Estimates, from a fitted model

For each compound: ML-estimated C33 [GPa]; ML-estimated Young's modulus [GPa]; ML-estimated volume per atom [Å³]; ML-estimated enthalpy of formation from the elements [eV per atom]
HfS1.9Te0.1 | 40 63 23.0 -1.73
Ni2HoB2S | 250 200 12.22 -0.82
Hf0.056Mg0.056Al0.8525Ga0.0355N (P6_3mc, #186) | 330 269 10.89 -1.59
Ca0.06Nd0.94 | 55 38.6 34.5 -0.03
SnGa3Rb | 74 52 25.3 -0.25
OsF8 | 29 20.1 14.02 -1.63
K3LiMo2O8 | 51 35.1 16.86 -2.23
CaMgTi2O6 (R-3, #148) | 260 225 10.94 -3.36
B0.8Mo5SiP1.2 (I4/mcm, #140) | 370 311 13.38 -0.41
GeO | 58 74 15.04 -1.41
KAl2O6Na6Cl | 90 64 15.32 -2.31
CaSc2 | 60 47.6 30.2 -0.04
Pd8V | 240 179 14.51 -0.13
CS | 8.0 6.7 24.1 0.37
VGaO4 | 170 144 11.91 -2.29
Rb5As3 | 35 19.8 37.7 -0.52
Mg0.063Zr0.063In0.2185Al0.6555N | 300 230 11.82 -1.25
F4NiRbTl | 75 55 16.80 -2.35
Ag3Ga3Ba2Te8Se4 | 53 41.0 29.9 -0.71
CeAgF4 | 130 72 14.86 -3.36
Y2S2Se | 100 81 25.5 -2.38
Mn0.98Mg0.002Co0.008Ca0.01CO3 (R-3c, #167) | 130 116 10.33 -1.85
Zr0.2Ti0.8Si2 | 350 267 14.61 -0.60
Bi2Sb | 41 42.6 33.9 -0.02
GdNO4 | 130 78 12.30 -1.82
Zn2Ag2NiGeF12 | 90 64 12.73 -2.23
Mg0.035Zr0.014Al0.93S0.021N (P6_3mc, #186) | 340 282 10.75 -1.61
Ti3La2Ba3O12 | 170 167 14.06 -3.51
K2Ag12Te7S3 | 52 27.1 25.1 -0.26
CrGe2 | 250 206 14.39 -0.04
Pt5Al2La | 260 175 16.69 -0.99
Au2Co3K3F15 | 64 43.8 14.90 -2.13